ML-r2SCAN meta-GGA gives the (0001) surface of TiFe2As2S2 (space group P63/mmc) an electron work function of 5.6 eV.
ML-r2SCAN meta-GGA gives the (511) surface plane of Sc₃Mn₃VSi₄ (space group C2/m) an electron work function of 3.8 eV.